Surrogate-model predictions

When a complex of the Cr interstitial and a single H interstitial at nearest-neighbour separation in h-BN [P63/mmc] is calculated with ML-HSE06, the E_B (neutral) is 3.96 eV. When Mo on Ga's site next to interstitial N in wurtzite GaN is calculated with ML-predicted HSE06, the neutral-state association energy is 1.98 eV. We ran estimated HSE06 on an extra F atom between lattice sites directly beside one Li atom in an interstitial position in beta-Ga2O3 [C2/m] and found that its binding energy (positive if they attract) (F_i(-1) + Li_i(+1) → F_i–Li_i(0)) is 0.9 eV. When the first-neighbour pair formed by one B atom in place of a host Sn atom and the F-on-O substitution in rutile SnO2 is calculated with ML-predicted HSE06, the binding energy of the 0 complex is 1.15 eV. We ran ML-HSE06 on an extra, interstitial copper atom next to a N_i interstitial in silicon and found that its binding energy (positive if they attract) (between neutral defects) is 1.65 eV. When O at a F site beside Be at a Ca site in CaF2 [Fm-3m] is calculated with ML-estimated HSE06, the energy gain upon Be_Ca(0) + O_F(-1) → Be_Ca–O_F(-1) is 0.76 eV. When a complex of a vanadium-on-carbon substitution and a tellurium-on-silicon substitution in 4H-silicon carbide is calculated with ML-HSE06, the association energy (positive means attraction) for Te_Si^•• + vanadium_C^• -> (Te_Si–vanadium_C)^••• is -0.22 eV. When the first-neighbour pair formed by the O_i defect and substitutional Mg on the Zn site in crystalline InGaZnO4, with Ga and Zn ordered in rows is calculated with ML-predicted HSE06, the energy lowering upon pairing, Mg_Zn(0) + O_i(0) → Mg_Zn–O_i(0) is 0.16 eV.